Calculated results with some random noise added

Task: estimate the approximate HSE06 result for the Ta_{Hf}-La_{Hf} associate in m-HfO2.
Answer: association energy (Fermi energy at the conduction band edge, energy released on pairing) -0.06 eV